Machine-learning estimates, not calculations

With ML-HSE06, we obtain for a single Sc atom replacing Zr with one W atom in place of a host Zr atom as its nearest neighbour in monoclinic ZrO2 a binding energy (positive if they attract) (Sc_Zr(0) + W_Zr(+2) → Sc_Zr–W_Zr(+2)) of 0.21 eV.
Calculations on chlorine at an oxygen site paired with a strontium atom occupying a gallium site in monoclinic Ga2O3 with estimated HSE06 (remark: shallow levels aren't counted) yield a transition level above valence band (+1/0) of 0.6 eV.
With ML-HSE06, we obtain for the Cl-on-P substitution adjacent to substitutional As on the Ga site in zinc-blende GaP (F-43m) (remark: shallow levels aren't counted) a +1/0 level relative to the VBM of 1.56 eV.
Calculations on P(Al) diffusing via V(Al), q = -1 in α-Al2O3 with surrogate r2SCAN yield a diffusion barrier of 2.63 eV.
With estimated HSE06, we obtain for a nearest-neighbor pair of W in place of one Al atom and C replacing an Al atom in zinc-blende AlAs a complex binding energy, C_Al(0) + W_Al(0) → C_Al–W_Al(0) of 0.87 eV.
Calculations on migration of interstitial Hf in GaSb (F-43m) (zinc-blende, charge 0) with ML-predicted HSE06 yield a rate-limiting migration barrier of 1.36 eV.
With surrogate r2SCAN, we obtain for the -4 state of Fe substituting Ti and migrating via a Ti vacancy in TiO2 (rutile) a migration barrier of 1.84 eV.
Calculations on the Nb-on-Si substitution in the first coordination shell of one C atom in place of a host Si atom in β-Si3N4 with ML-predicted HSE06 (remark: shallow levels aren't counted) yield an energy of the +1/0 transition above the valence band top of 2.87 eV.
Calculations on the nearest-neighbour configuration of the Li_Zr substitutional defect and In occupying one Hf site in HfZrO4 (Pc) (an ordered alloy) with ML-estimated HSE06 yield a binding energy, neutral complex from neutral partners of 1.03 eV.
Calculations on vanadium hopping between interstitial positions in AlN (neutral) with estimated DFT-r2SCAN yield a migration barrier of 1.95 eV.
With surrogate HSE06, we obtain for a complex of Mg at a site normally held by B and Mn on the B sublattice at nearest-neighbour separation in c-BN (remark: shallow levels aren't counted) a E(0/-1) − E_VBM of 2.59 eV.
Calculations on As at an In site paired with Si at a P site in ZB InP with estimated HSE06 (remark: shallow levels aren't counted) yield a thermodynamic +1/0 level above the valence band of 0.98 eV.
With ML-estimated HSE06, we obtain for Nb substituting for La next to an extra Na atom between lattice sites in rhombohedral LaAlO3 (remark: shallow levels aren't counted) a +2/+1 thermodynamic level below the CBM of 1.54 eV.
Calculations on the Cl_O-Ga_In complex in bixbyite In2O3 (Ia-3) with ML-estimated HSE06 yield a pair binding energy for a Fermi level at mid-gap of 0.41 eV.
Calculations on the nearest-neighbour configuration of one Li atom in an interstitial position and Ti substituting for C in C (Fd-3m) with ML-predicted HSE06 yield a binding energy for Ti_C(-1) + Li_i(0) → Ti_C–Li_i(-1) of 2.7 eV.
With ML-HSE06, we obtain for Ag on the Ga sublattice next to a single B atom replacing Ga in zinc-blende GaAs (F-43m) (remark: shallow levels aren't counted) a 0/-1 ionization level above the VBM of 0.21 eV.